Properties predicted by machine learning for real and hypothetical materials:

When Li2Ge2CO7 (R-3c) is calculated with ML-r2SCAN+rVV10, the electron effective mass is 0.58 m_0.